Estimates, from a fitted model

For each compound: ML-estimated shear modulus [GPa]; ML-estimated formation enthalpy [eV/atom]; ML-estimated atomic volume [Å³/atom]; ML-estimated volume modulus [GPa]
V2CS: 110 -0.78 11.52 198
TiZnGe2Pt2: 57 -0.63 15.91 159
InP0.25As0.75: 30 -0.31 27.2 61
VNi: 80 -0.13 12.13 187
Nd3.45Sr1.55Si4: 40 -0.74 26.3 61
Dy4CdCo: 27 -0.26 25.6 59
Fe2Ge: 50 -0.08 12.34 155
GaN0.85O0.15: 100 -0.88 11.73 185
NaNb0.5Sb0.5In0.027O3: 64 -2.28 12.07 114
WYV: 39 0.05 19.74 111
Ba3NaCrS5: 26 -1.87 25.5 45.7
Nd2SrAl1.25Ga0.75O7: 90 -3.41 12.02 161
Ta0.93Mo0.07PO5: 53 -2.76 14.38 90
BaGa6: 33 -0.32 22.0 54
ZrAs2S6: 15 -0.68 23.0 22.2
MnN5: 16 0.45 13.74 32.0
AlZn4InO7: 56 -2.14 11.63 161
Bi0.01Ge0.0264Hf0.55Mg2Si0.4136: 43 -0.21 20.8 63
Ba0.92Ni4Sb9Sn3: 43 -0.32 23.4 78
Ti2RhS: 70 -1.08 15.00 161
NdHo4Al8: 53 -0.52 21.2 79
Mn5Si0.19As0.81B2: 100 -0.37 10.61 152
V0.3Dy0.7C: 90 -0.55 13.84 154
Sm4Zn21Pd10: 42 -0.57 16.33 108
Ge0.14Ag0.86: 26 0.02 16.91 98